Machine-learning estimates, not calculations

Within surrogate HSE06, substitutional gallium on the hafnium sublattice next to substitutional tellurium on the oxygen sublattice in HfZrO4 (space group Pc) (an ordered alloy) (remark: shallow levels aren't counted) is found to have a ε(-1/-3) above the valence band maximum of 5.31 eV.
The nearest-neighbour pair of one H atom in an interstitial position and a single Sb atom replacing Ga in wurtzite GaN was studied in surrogate HSE06 (remark: shallow levels aren't counted), where its transition level above valence band (+3/+1) equals 1.58 eV.
A C atom at an interstitial site paired with a Li interstitial in diamond cubic Si was studied in ML-estimated HSE06 (remark: shallow levels aren't counted), where its energy of the +1/0 transition above the valence band top equals 0.52 eV.
A complex of As on the Ga site and a vacant O site in crystalline InGaZnO4, with Ga and Zn ordered in rows was studied in ML-HSE06 (remark: shallow levels aren't counted), where its transition level for +4/+2 relative to the VBM equals 1.37 eV.
A single As atom replacing Hf adjacent to Nb occupying one Hf site in monoclinic HfO2 was studied in surrogate HSE06 (remark: shallow levels aren't counted), where its (+2/0) level measured from the valence band maximum equals 3.09 eV.
Within surrogate HSE06, P substituting for Si next to an empty Si lattice site in 3C-SiC (remark: shallow levels aren't counted) is found to have a +1/0 charge-state transition energy above the VBM of 0.73 eV.
H at an interstitial site and As on the O sublattice on neighbouring sites in rhombohedral LaAlO3 was studied in estimated HSE06 (remark: shallow levels aren't counted), where its transition level above valence band (0/-2) equals 4.62 eV.
The Fe_i defect paired with the F interstitial at nearest-neighbour distance in α-quartz SiO2 was studied in ML-HSE06 (remark: shallow levels aren't counted), where its transition level above valence band (+1/0) equals 2.81 eV.
The Ca_Al-Na_Al pair in wurtzite AlN (space group P63mc) was studied in surrogate HSE06 (remark: shallow levels aren't counted), where its transition level above valence band (-2/-3) equals 2.51 eV.
Within ML-predicted HSE06, the Ba_Zr-Se_O pair in monoclinic ZrO2 (space group P21/c) (remark: shallow levels aren't counted) is found to have a transition level for +2/0 relative to the VBM of 1.68 eV.
Within ML-HSE06, barium on the aluminum site next to interstitial nickel in α-Al2O3 (remark: shallow levels aren't counted) is found to have a +3/+2 level relative to the VBM of 0.37 eV.
The C monovacancy as a nearest neighbour of a single Zn atom replacing C in diamond was studied in ML-HSE06 (remark: shallow levels aren't counted), where its energy of the -2/-3 transition above the valence band top equals 4.41 eV.